| compound | space group | system | method | hydrogen adsorption energy calculated with the RPBE functional [eV] |
|---|---|---|---|---|
| InCoAl₂ | Cmcm | (001) surface | ML-RPBE | -0.35 |